Estimates for ideal, clean interfaces

According to estimated r2SCAN+rVV10, a film of Zr<sub>5</sub>Ge<sub>3</sub> (10-10) on Li (110) has a work of separation W<sub>sep</sub> of 1.92 J m-2.
According to estimated r2SCAN+rVV10, Immm Sr2PdO3(001) on P42/mnm MgF2(110) has a work of separation W<sub>sep</sub> of 0.63 J m-2.
At the estimated r2SCAN+rVV10 level, a film of RbGeI<sub>3</sub> (100) on InS (100) shows a work of separation W<sub>sep</sub> of 0.2 J m-2.
At the estimated r2SCAN+rVV10 level, Fd-3m LaNi2(110) on Pm-3m HoHg(110) shows a work of separation W<sub>sep</sub> of 2.58 J m-2.
At the estimated r2SCAN+rVV10 level, Fm-3m Co2MnSi(110) on Fm-3m TbTe(100) shows a work of separation W<sub>sep</sub> of 1.88 J m-2.
According to estimated r2SCAN+rVV10, the Li (110)/SiO<sub>2</sub> (100) (rutile structure) interface (remark: this method failed a lab check: a work of adhesion's change between two substrates) has a work of separation W<sub>sep</sub> of 1.06 J m-2.
At the estimated r2SCAN+rVV10 level, a film of V<sub>3</sub>B<sub>4</sub> (112) on LaCu<sub>2</sub> (10-11) shows a work of separation W<sub>sep</sub> of 3.05 J m-2.
According to estimated r2SCAN+rVV10, Rh(001) on VC(001) (rock salt structure) (remark: this method has passed no lab check, and failed one on pairs that react) has a work of separation W<sub>sep</sub> of 3.84 J m-2.